Predictions of a model fitted to DFT for materials that may not exist (not first-principles results):

1. Ca₅PtAg₂ (No. 55): ML-r2SCAN resistivity–mean free path product (ρλ) 24.3 ×10⁻¹⁶ Ω m²
2. CrNpO₅ (No. 15): ML-r²SCAN+U highest spin moment in any atom-centred sphere 1.53 Bohr magnetons
3. Zr₄TaTi₃Ni₂₄ (No. 123): ML-r2SCAN longitudinal sound velocity 6.05 km/s
4. KRbV₂O₆ (No. 221): ML-r2SCAN centroid of the phonon DOS 345 cm⁻¹
5. Ra₂SrZnS₃O (No. 9), at 300 K: ML-r2SCAN lattice part of the thermal conductivity along c 1.45 W m-1 K-1
6. interface of Al₀.₇₅Ga₀.₂₅As₀.₅P₀.₅ with GaPSb (Sb content 31.25%), strained to InP (001): ML-HSE06+SOC predicted bandgap of Al₀.₇₅Ga₀.₂₅As₀.₅P₀.₅ 1.44 eV
7. Ta₈Zn₃Cu₃O₂₄F₄ (No. 1): ML-HSE06 refractive index anisotropy (Δn) 0.107
8. BaCu₃Pd₄O₁₂ (No. 204): ML-r²SCAN+U net magnetization 0.100 T
9. MgCa3Ag4 (Pmm2): ML-r2SCAN visible light transmittance of a 10 nm film 42.6 %
10. Mg2Al3TaSe8 (R-3m): ML-r2SCAN Poisson's coefficient ν 0.356
11. Hf₂GaRuC₇N₁₀ (No. 4): ML-r2SCAN hole Fröhlich coupling constant 3.6
12. Ti₂IrO₆ (No. 59): ML-r2SCAN ρλ along the worst axis 164 ×10⁻¹⁶ Ω m²